Approximate values: calculated results with some random noise added.

Our approximate hybrid DFT (HSE06) estimate of the double acceptor level (-/2-) below E_c for a Mg–Mg defect pair (Mg_Al–Mg_Al) in theta-Al2O3 is about 5.5 eV.
The short answer is that the approximate hybrid DFT (HSE06) double acceptor level (-/2-) below E_c for the Te–vacancy pair (Te_Si–Va_Si) in Si is 0.49 eV.
Modelling Cl on C's site next to Sc on Si's site in 4H-SiC (P63mc) with approximate hybrid DFT (HSE06), one finds that the double donor level (2+/+) below E_c is about 1.10 eV.
For a vacancy of Zr next to interstitial H in HfZrO4 (Pc, an ordered alloy) (remark: the host may rearrange around v_Zr–H_i(+1); the host may rearrange around v_Zr–H_i(0)), we find the approximate hybrid DFT (HSE06) donor level (+/0) below E_c to be 4.90 eV.
Going by approximate hybrid DFT (HSE06), the transition level (4+/3+) below E_c for a N–N defect pair (N_O–N_O) in monoclinic HfO2 (P2_1/c) should be about 3.84 eV.
Checked the approximate hybrid DFT (HSE06) donor level (+/0) below E_c for a Ge–O defect pair (Ge_Zr–O_i) in monoclinic O2Zr (P2_1/c) and got 4.0 eV.
Approximate hybrid DFT (HSE06) predicts the transition level (2+/0) below E_c for a vacancy–H defect pair (Va_N–H_i) in sinoite (N2OSi2) (remark: v_N–H_i(0) can rearrange into a lower defect; v_N–H_i can rearrange into a lower defect) to be 4.90 eV.
If approximate hybrid DFT (HSE06) is used for a F–vacancy defect pair (F_O–Va_N) in sinoite (N2OSi2) (remark: F_O–v_N can rearrange into a lower defect), the resulting double acceptor level (-/2-) below E_c is about 2.13 eV.
At the approximate hybrid DFT (HSE06) level, the acceptor level (0/-) below E_c for a Cl–H defect pair (Cl_O–H_i) in cuprite Cu2O is about 0.35 eV.
